Rough figures, taken from calculations and perturbed at random.

With exchange and correlation described by approximate HSE06, the VBO (AlAs − GaAs) for the AlAs/GaAs(001) interface is -0.39 eV.
With exchange and correlation described by approximate r2SCAN, the VBO (In0.5Ga0.5P − GaAs) for the In0.5Ga0.5P/GaAs(001) interface is -0.2 eV.
For the VBO (In0.5Al0.5P − In0.5Ga0.5P) for the In0.5Al0.5P/In0.5Ga0.5P(001) interface, the approximate r2SCAN value is -0.54 eV.
For the interface between the Si0.5Ge0.5 film and the Si(001) substrate (remark: the alloy is an ordered stand-in), approximate HSE06 gives the VBO (Si0.5Ge0.5 − Si) as about 0.37 eV.
At the approximate r2SCAN level, the VBO (GaP − Si) for the interface between the GaP film and the Si(001) substrate is about -0.7 eV.
Density functional theory with approximate HSE06 puts the VBO (In0.5Al0.5P − In0.5Ga0.5P) for the In0.5Al0.5P/In0.5Ga0.5P(001) interface at -0.2 eV.
Evaluating the VBO (Ge − Si) for the Ge-on-Si(110) heterointerface with approximate HSE06 gives 0.76 eV.
The approximate HSE06 prediction for the VBO (Ge − Si) of the Ge-on-Si(110) heterointerface is about 0.9 eV.
We report the approximate r2SCAN VBO (Ge − Si0.25Ge0.75) for the interface of Ge on Si0.25Ge0.75(001) (remark: the alloy is an ordered stand-in) as about 0.2 eV.
With approximate HSE06, the VBO (In0.5Ga0.5P − GaAs) for the In0.5Ga0.5P/GaAs(001) interface is about -0.21 eV.
The predicted VBO (Ge − Si0.25Ge0.75) for the interface of Ge on Si0.25Ge0.75(001) (remark: the alloy is an ordered stand-in), using approximate r2SCAN, is about 0.5 eV.
Approximate HSE06 puts the VBO (Ge − Si) for the Ge-on-Si(001) heterointerface at about 0.83 eV.
Note that the approximate r2SCAN VBO (Al0.5Ga0.5As − GaAs) for the Al0.5Ga0.5As/GaAs(001) interface is about -0.16 eV.
